A fitted model's guesses for possibly hypothetical materials

[ML-r²SCAN+U] BTiSiO5 (space group Pbam): G = 104 GPa
[ML-r2SCAN meta-GGA] triclinic GdBi11O30Se6 (space group P1, #1): G = 27.4 GPa